Compound  Space group  Theory  Result
ScNi12B6  Imma, #74  ML-DFT-r2SCAN  shear elastic modulus 104 GPa
Rb3PtO2  Pnnm  ML-r2SCAN+rVV10  effective hole mass 13.6 m_0
(10-11)-oriented Re7NiSi8 surface  R3, #146  ML-DFT-r2SCAN  work function 4.93 eV
orthorhombic Ag2BaSnS4(001)/cubic SrZrO3(100) heterojunction, lattice match 3  -  ML-r2SCAN+rVV10 with HSE06 band edges  band offset VBM(Ag2BaSnS4) − VBM(SrZrO3) 2.16 eV